According to ML-DFT-r2SCAN, a Zr$_3$Cu$_4$Si$_2$/ZnS(001) stack has an interface energy of -0.09 J/m².

According to ML-DFT-r2SCAN, a PdSi/InGaAs$_2$(110) stack has an interface energy of 0.66 J/m².

At the ML-DFT-r2SCAN level, a V$_3$Si/GaN(0001) stack shows an interface energy of 1.02 J/m².

According to ML-DFT-r2SCAN, a ScCo$_2$/Ge(001) stack has an interface energy of 0.33 J/m².

According to ML-DFT-r2SCAN, a C$_{49}$-TiSi$_2$/InAs(110) stack has an interface energy of 0.92 J/m².

At the ML-DFT-r2SCAN level, TiGa3 on GaP(110) shows an interface energy of 1.04 J/m².

According to ML-DFT-r2SCAN, a TaPd$_3$/diamond(111) stack has an interface energy of 3.82 J/m².

At the ML-DFT-r2SCAN level, a HfSi$_2$/ZnO(10$\bar{1}$0) stack shows an interface energy of -1.88 J/m².

At the ML-DFT-r2SCAN level, a Hf$_4$CuSi$_4$/Cd$_2$SeTe(110) stack shows an interface energy of 0.67 J/m².

According to ML-DFT-r2SCAN, a NbSn$_2$/β-Ga$_2$O$_3$(100) stack has an interface energy of 0.91 J/m².

At the ML-DFT-r2SCAN level, LaIr5 on β-Ga2O3(100) shows an interface energy of -0.77 J/m².

At the ML-DFT-r2SCAN level, a ScRh/6H-SiC(000$\bar{1}$) stack shows an interface energy of 1.70 J/m².

At the ML-DFT-r2SCAN level, a TiCr$_2$/CdSe(000$\bar{1}$) stack shows an interface energy of 0.13 J/m².

According to ML-DFT-r2SCAN, Lu on c-BN(001) has an interface energy of 0.54 J/m².

According to ML-DFT-r2SCAN, a Ba/CdSe(0001) stack has an interface energy of -4.14 J/m².

At the ML-DFT-r2SCAN level, CaGe on Cd2SeTe(001) shows an interface energy of -1.26 J/m².

At the ML-DFT-r2SCAN level, a ScIr/Cd$_2$SeTe(110) stack shows an interface energy of 0.24 J/m².

At the ML-DFT-r2SCAN level, a ZrH/AlGaAs$_2$(001) stack shows an interface energy of -0.30 J/m².

At the ML-DFT-r2SCAN level, ErBi on AlSb(110) shows an interface energy of 0.38 J/m².

At the ML-DFT-r2SCAN level, a Ni$_2$Si/AlGaN$_2$(10$\bar{1}$0) stack shows an interface energy of 2.00 J/m².

At the ML-DFT-r2SCAN level, Ag3Sb on GaSb(110) shows an interface energy of 0.55 J/m².

At the ML-DFT-r2SCAN level, PdGa on diamond(001) shows an interface energy of 4.51 J/m².

At the ML-DFT-r2SCAN level, a Zr$_5$Si$_3$/4H-SiC(000$\bar{1}$) stack shows an interface energy of 1.82 J/m².

According to ML-DFT-r2SCAN, an AuSn/InAlAs$_2$(001) stack has an interface energy of 0.62 J/m².

At the ML-DFT-r2SCAN level, a Zr$_3$In/SiGe(110) stack shows an interface energy of -0.45 J/m².

According to ML-DFT-r2SCAN, a Re$_3$B/Si(001) stack, with N segregated at the interface has an interface energy of 1.23 J/m².

At the ML-DFT-r2SCAN level, a ZrVSi/Si(001) stack, with Ca segregated at the interface shows an interface energy of 0.58 J/m².

At the ML-DFT-r2SCAN level, a Pt$_3$In/ZnS(001) stack shows an interface energy of 1.00 J/m².

According to ML-DFT-r2SCAN, PdCoO2 on Si(111) has an interface energy of -5.09 J/m².

According to ML-DFT-r2SCAN, V2Ga5 on InAlAs2(001) has an interface energy of 1.01 J/m².

At the ML-DFT-r2SCAN level, a Ru$_2$Si/Ga$_2$AsSb(110) stack shows an interface energy of 0.82 J/m².

According to ML-DFT-r2SCAN, a HfRh$_3$/AlGaSb$_2$(001) stack has an interface energy of 0.20 J/m².